| Crystal | Symmetry | Case | Functional | Remark | Result |
|---|---|---|---|---|---|
| In0.5Al0.5P/GaAs0.8125P0.1875 on GaAs(001) | - | - | ML-HSE06 with spin–orbit coupling | this method failed a lab check | conduction band offset (GaAs$_{0.8125}$P$_{0.1875}$ relative to In$_{0.5}$Al$_{0.5}$P) -0.03 eV |
| magnesium monosulfide | Fm$\bar{3}$m | neutral Mg vacancy (V$_{Mg}$), magnesium-rich environment | ML-r2SCAN+U+rVV10 | - | E$_{form}$ 6.15 eV |
| BiSbTi$_6$ | Amm2 | - | ML-HSE06 | - | estimated band-gap energy 0.00 eV |
| Hf$_5$Mn$_2$O$_{22}$Pb$_5$Tl$_4$ | C2 | - | ML-PBEsol+U | - | ε$_∞$ 6.65 |
| scandium oxide fluoride | Pmn2$_1$ | - | ML-HSE06 | - | estimated band-gap energy 6.35 eV |
| LaNi2Sb2 | I4/mmm | neutral La vacancy, La-rich | ML-r2SCAN | - | E$_{form}$ 3.77 eV |
| K2CuP2O7 | C2/c | - | ML-r2SCAN and HSE06 | - | ε$_∞$ 2.41 |
| LaMg$_2$Pt$_9$ (11$\bar{2}$6) surface | R$\bar{3}$m | - | ML-r2SCAN | - | surface energy σ 1.54 J m-2 |
| Ag2MgSiTe4 | I-4 | - | ML-r2SCAN | - | bulk modulus K 43.3 GPa |
| BeLiSiSr (112) surface | Cmcm | - | ML-r2SCAN | - | work function Φ 2.99 eV |
| P4$_2$/nmc HfO$_2$ (100)/Pnma WO$_3$ (100) | - | - | ML-r2SCAN+rVV10 | this method failed a lab check | work per unit area to separate the interface into two free surfaces 0.58 J m-2 |
| Ag$_5$Au$_4$Pd (100) surface | P4/mmm | - | ML-r2SCAN | - | work function Φ 4.56 eV |
| N$_8$O$_{32}$TiZn$_4$Zr$_3$ | P2 | - | ML-r2SCAN | - | static relative permittivity 9.0 |
| GaScTe$_3$ | Cmc2$_1$ | Sc vacancy (V$_{Sc}$), at the chemical potential limit most favorable to the defect | ML-r2SCAN+rVV10 with HSE06 band edges | further charges may be stable | formation energy for E$_F$ in the middle of the band gap 1.33 eV |
| AsFe$_3$Ge$_2$N$_6$ | P1 | - | ML-r2SCAN | - | electron effective mass 2.76 m0 |
| N$_{13}$Si$_4$Ti$_7$ | R$\bar{3}$m | - | ML-r2SCAN | - | estimated band-gap energy 0.00 eV |
| Al$_3$DyGa$_4$O$_{12}$ | R32 | - | ML-r2SCAN | - | static relative permittivity 15.7 |
| a-B$_9$Co$_{88}$Si$_3$ | - | - | ML-r2SCAN | a learned potential made the glass | E$_{form}$ 0.06 eV atom⁻¹ |
| Ni$_3$Pd$_3$ScSn$_4$ | Immm | - | ML-r2SCAN, quasi-harmonic to first order | - | mean linear thermal expansion coefficient at 300 K from r2SCAN 14.7 ppm/K |
| F in Rh at 600 K | - | - | ML-r2SCAN | - | GB segregation free energy -1.39 eV |
| amorphous Nb81Ti11Al5Zr3 oxide | - | - | ML-r2SCAN | a learned potential made the glass | zero-frequency dielectric constant 23.3 |
| I4/mcm KN$_3$ (100)/Fm$\bar{3}$m TiC (100) | - | - | ML-r2SCAN+rVV10 | this method failed a lab check | work per unit area to separate the interface into two free surfaces 0.50 J m-2 |
| Ni3Rh4 | Immm | neutral Rh vacancy, Rh-rich | ML-r2SCAN | - | E$_{form}$ 1.54 eV |
| Ag$_4$Al$_5$Nb$_3$Zr$_{12}$ | P4/nbm | - | ML-r2SCAN | - | shear modulus 45.1 GPa |